Task: estimate the ML-HSE06 hybrid DFT result for BaSBr (space group P2₁/c, no. 14).
Answer: predicted band gap 3.42 eV

Q: What does ML-r2SCAN meta-GGA give for GaRhO3 (space group P63/mmc)?
A: The mean electron mass is 0.65 electron masses.

Task: estimate the ML-r2SCAN with HSE06 band edges result for N_O in YMgAsO (space group P4/nmm, no. 129) (at the chemical potential limit most favorable to the defect) (remark: further charges may be stable).
Answer: formation energy with Fermi level in mid gap 0.22 eV

Q: What does ML-r2SCAN+rVV10 give for the (110) surface of PdO2 (space group Pa-3)?
A: The work function is 6.89 eV.